Properties predicted by machine learning for real and hypothetical materials (not calculations)

ML-r2SCAN run on CaFe2Ge (space group P63mc) finished: R at λ = 550 nm = 47.1 %
ML-r2SCAN run on Hf4Al2SiSb2C2 (space group Cmmm) finished: R at λ = 550 nm = 49.6 %
ML-r2SCAN run on LaYNb2Ge14Ir14 (space group R3m) finished: R at λ = 550 nm = 48.5 %
ML-r2SCAN run on Sr3Ga3Rh8 (space group Immm) finished: R at λ = 550 nm = 58.7 %
ML-r2SCAN run on MnCo5Ni3Pt2 (space group P-1) finished: R at λ = 550 nm = 63.3 %
ML-r2SCAN+rVV10 run on La8P3Se4S (space group R-3m) finished: R at λ = 550 nm = 14.7 %
ML-r2SCAN run on Tm12ScIn5Ga5Ni (space group P21/m) finished: R at λ = 550 nm = 53.5 %
ML-r2SCAN run on ZnPdAuSn (space group F-43m) finished: R at λ = 550 nm = 66.3 %